InSnS (indium tin sulfide) in #173 | ML-r2SCAN+rVV10 | cohesive energy 3.43 eV/atom
Cr-Os-Ga compound Cr3Os4Ga2 in #139 | ML-r2SCAN meta-GGA | cohesive energy 5.43 eV/atom
Gd3Au2Zn2As4 (gadolinium gold zinc arsenide) in #164 | ML-r2SCAN meta-GGA | cohesive energy 3.96 eV/atom
Ca2BN2F in #166 | ML-r2SCAN+rVV10 | cohesive energy 5.71 eV/atom
GeGa5CuSn in P4/mmm | ML-r2SCAN meta-GGA | cohesive energy 3.06 eV/atom
Dy-Mg-Rh compound DyMg2Rh3 in #139 | ML-r2SCAN meta-GGA | cohesive energy 4.63 eV/atom
CaTaGe3 (calcium tantalum germanide) in #194 | ML-r2SCAN meta-GGA | cohesive energy 4.76 eV/atom
NaKIn2S4 (sodium potassium indium sulfide) in #125 | ML-r2SCAN+rVV10 | cohesive energy 3.53 eV/atom
Sr3ScHfTaO9 in P3c1 | ML-r2SCAN meta-GGA | cohesive energy 6.82 eV/atom
Hf3F2Pb2B8 in P-6m2 | ML-r2SCAN meta-GGA | cohesive energy 6.13 eV/atom
C7H11P3O in #11 | ML-r2SCAN+rVV10 | cohesive energy 4.36 eV/atom
Y3ScC3N in #2 | ML-r2SCAN meta-GGA | cohesive energy 6.32 eV/atom